crystal  space group  theory  result
Ni6OF11  Cm  ML-HSE06 hybrid DFT  optical permittivity ε_opt 2.63
Tl2SeCl4  P4/mmm  ML-HSEsol  optical permittivity ε_opt 3.93
cadmium gallium oxide  Pna21  ML-r2SCAN meta-GGA  optical permittivity ε_opt 3.70
Sr2MoO5  C2  ML-r2SCAN meta-GGA  r2SCAN-calculated ε_inf 3.41
AuTaF6  P4bm  ML-r2SCAN meta-GGA  r2SCAN-calculated ε_inf 2.52
LuCu3O3  Im-3  ML-r2SCAN and HSE06  optical permittivity ε_opt 5.42
Sm2ZrSi3PbO13  P3  ML-r2SCAN meta-GGA  r2SCAN-calculated ε_inf 3.87
Zr2Se3Te  Pmn21  ML-r2SCAN and r2SCAN+rVV10  optical permittivity ε_opt 11.6
Na4WO5  C2/c  ML-r2SCAN meta-GGA  r2SCAN-calculated ε_inf 3.05
NdCr19O48  R3  ML-HSE06 hybrid DFT  optical permittivity ε_opt 3.98
Ca2YNbO6  Pc  ML-r2SCAN meta-GGA  r2SCAN-calculated ε_inf 4.16
KCuZrS3  Cmcm  ML-HSE06, on the structure from r2SCAN  ion-clamped dielectric constant from the HSE06 hybrid functional 6.32
diyttrium trisulfide  C2  ML-HSE06 hybrid DFT  optical permittivity ε_opt 5.54
Cs4K12Te12SeS3  Cmmm  ML-r2SCAN and r2SCAN+rVV10  optical permittivity ε_opt 4.66
SbSiN  Pca21  ML-HSE06 hybrid DFT  optical permittivity ε_opt 9.7
Zr5Si7O24  Pc  ML-r2SCANh  optical permittivity ε_opt 3.02
Mn3O4  Fd-3m  ML-r2SCAN meta-GGA  optical permittivity ε_opt 5.82
LiYVAsO7  P-1  ML-HSE06 hybrid DFT  optical permittivity ε_opt 3.56
SrZn3Te4  I-42m  ML-r2SCAN meta-GGA  r2SCAN-calculated ε_inf 7.30
BiCoF6  P-1  ML-r2SCAN+U and HSE06  optical permittivity ε_opt 2.94
C7H5BrO3  Pbcm  ML-r2SCAN meta-GGA  optical permittivity ε_opt 3.02
Rb8Mn9CdSiSe16  I-42m  ML-r2SCAN and r2SCAN+rVV10  optical permittivity ε_opt 4.83
Cs2Y2US6  C2/m  ML-r2SCAN meta-GGA  r2SCAN-calculated ε_inf 4.49
TlSbSiO4  Pnma  ML-r2SCAN meta-GGA  optical permittivity ε_opt 3.92
disilicon dinitride oxide  Pbcn  ML-r2SCAN meta-GGA  r2SCAN-calculated ε_inf 3.26
Li3Sc(AlO3)2  P21/c  ML-r2SCAN meta-GGA  optical permittivity ε_opt 3.26
Y3Sn2PdF21  P21  ML-HSE06 hybrid DFT  optical permittivity ε_opt 2.26
Ca2Zn3CdSi3O12  P1  ML-r2SCAN meta-GGA  r2SCAN-calculated ε_inf 3.12
Al3AsSe3  Cm  ML-r2SCAN meta-GGA  r2SCAN-calculated ε_inf 6.08
NbVO5  Pmn21  ML-r2SCAN meta-GGA  r2SCAN-calculated ε_inf 4.84
LiGeSbTe3  P3m1  ML-r2SCAN meta-GGA  r2SCAN-calculated ε_inf 23.8
CuBe2GaTe4  I-4  ML-HSE06 hybrid DFT  optical permittivity ε_opt 8.1